# Approximate values from a learned model for possibly hypothetical materials

BaCuSbSe3 [Pbam, orthorhombic], point defect V_Se[0], Se-rich conditions by ML-r2SCAN -> formation enthalpy 1.97 eV
Ru3Al2Si4 (ruthenium aluminum silicide) [Cmcm, orthorhombic] by ML-r2SCAN -> formation energy from the elements -0.63 eV per atom
interface of β-Ga1.5In0.5O3 with β-Ga2O3, pseudomorphic on β-Al1.25Ga0.75O3(001) by an ML model of a dielectric-dependent hybrid + SOC (remark: this method failed a lab check) -> conduction band step from the first layer to the second layer 0.46 eV
Ag2ZnMnO4 (silver zinc manganese oxide) [P2/c, monoclinic] by ML-r²SCAN+U+rVV10 -> estimated E_g 1.04 eV
Li(110) on Ga2O3(100) (β-gallia structure) by ML-r²SCAN+rVV10 with HSE06 band edges -> Φ_Bn -0.14 eV
interface of strontium hafnate with Na0.5K0.5SbO3, pseudomorphic on KTaO3(001) by an ML model of a dielectric-dependent hybrid + SOC (remark: this method failed a lab check) -> conduction band step from the first layer to the second layer -4.04 eV
EuRh3C (europium rhodium carbide) [Pm-3m, cubic], (111) surface by ML-r2SCAN -> workfunction 3.97 eV
Ba2ZnN2 (barium zinc nitride) [Ibam, orthorhombic] by ML-r²SCAN and r²SCAN+rVV10 -> high-frequency relative permittivity 7.30